ML-DFT (r2SCAN) predicts that a (0001)-oriented surface of Ni5O4Se (P63/mmc) has an E_vac − E_VBM of 5.7 eV.

ML-DFT (r2SCAN) predicts that a (0001)-oriented surface of Y2W3N6 (P63/mcm) has an E_vac − E_VBM of 2.7 eV.

ML-r²SCAN+D4 gives a (0001)-oriented surface of Ac2SiI2 (R-3m) an E_vac − E_VBM of 4.9 eV.

ML-r²SCAN+rVV10 predicts that a (012)-oriented surface of RbSb (P212121) has an E_vac − E_VBM of 2.5 eV.

ML-r²SCAN+rVV10 predicts that the (121) surface of Ba7SrCa4As8 (Ibam) has an E_vac − E_VBM of 2.8 eV.

ML-DFT (r2SCAN) gives the (110) surface of HgCl2 (Pa-3) an E_vac − E_VBM of 7.5 eV.

ML-DFT (r2SCAN) gives a (110)-oriented surface of AGS (I-42d) an E_vac − E_VBM of 6.2 eV.

ML-DFT (r2SCAN) gives a (301)-oriented surface of magnesium metavanadate (I4/mmm) an E_vac − E_VBM of 7.7 eV.

ML-DFT (r2SCAN) predicts that the (011) surface of RbLi6SbO6 (P1) has an E_vac − E_VBM of 3.9 eV.

ML-DFT (r2SCAN) gives a (210)-oriented surface of La2Sn2Sb4W2O19 (Fm-3m) an E_vac − E_VBM of 5.7 eV.

ML-DFT (r2SCAN) gives a (110)-oriented surface of Tm3SiO5N (Cmc21) (remark: 4f levels left out) an E_vac − E_VBM of 4.9 eV.

ML-r²SCAN+rVV10 gives the (-212) surface of Ca2Sc2Cu3Bi3S3O8 (P-1) an E_vac − E_VBM of 4.0 eV.

ML-DFT (r2SCAN) gives the (001) surface of KGaCl4 (Pnma) an E_vac − E_VBM of 8.2 eV.

ML-r²SCAN+rVV10 predicts that a (010)-oriented surface of AsOCl2 (Fddd) has an E_vac − E_VBM of 7.4 eV.

ML-r²SCAN+rVV10 predicts that a (130)-oriented surface of SrCaHgSb2 (Cmc21) has an E_vac − E_VBM of 3.6 eV.

ML-DFT (r2SCAN) predicts that a (110)-oriented surface of BaGa4O7 (C2/c) has an E_vac − E_VBM of 5.7 eV.